Estimates, from a fitted model

# ML-estimated enthalpy of formation from the elements [eV/atom]; ML-estimated Debye characteristic temperature [K]
Cr$_{5}$Ge$_{3}$O, -0.43, 410
BH$_{3}$N$_{2}$, -0.50, 440
Pt$_{3}$O$_{7}$, -0.48, 390
CoNaCl$_{3}$ [Pnma], -1.46, 220
YLi$_{3}$F$_{6}$, -3.68, 480
Ni$_{2}$TiO, -1.25, 380
SrDyO3 [Pnma], -3.36, 390
ZrRb, 0.19, 110
Sn$_{3}$Si$_{2}$, 0.04, 290
TiSe$_{1.91}$S$_{0.09}$, -1.23, 230
GdGa$_{3}$, -0.58, 260
TiN$_{0.4}$O$_{0.4}$, -2.12, 610
Mo$_{3}$SnO$_{8}$, -1.99, 530
K4FeO3, -1.50, 270
Al$_{0.85}$In$_{0.15}$N, -1.39, 770
Au$_{23}$C$_{6}$, 0.46, 160
Sm3GaSb4, -1.01, 230
FeRb$_{4}$O$_{3}$, -1.43, 200
praseodymium orthotantalate, -3.52, 400
Mo$_{0.8}$Pt$_{1.2}$, -0.29, 370
AlY$_{2}$N$_{3}$, -1.73, 530
Zr4N5, -1.78, 590
CdK$_{2}$I$_{4}$, -1.29, 110
HoLa$_{15}$O$_{24}$, -3.75, 360